Estimates, from a fitted model

ML-estimated shear modulus G [gigapascals]
LaCr0.75V0.25Sb3 | 31.8
Te0.96W0.04O2 | 22.1
Fe0.94Co0.06 | 77
TiB4 | 205
Co3S | 60
Nb8Co2S19 | 44.6
Zn0.666Co0.074Fe0.18Mg0.08Al2O4 | 103
Gd2Te3O9 | 33.3
Ti3Si0.21Ge0.79C2 | 133
Sr15TaGe9B | 22.8
Nd2Cr2.04Fe14.96 | 54
YbI | 14.3
K3FePd5 | 19.7
BMoPd | 109
Rb5SiF9 | 13.1
BCu2Mn | 68
Ba3InCu6Sb7 | 27.9
scandium iodide | 9.2
Mg2Zr | 36.4
K0.6Sr0.4Fe2As2 | 30.8
Au0.99Fe0.01 | 27.0
Mo2O | 85
Ge4NdRh4 | 68
Cd3Co10Ni23Ru3 | 75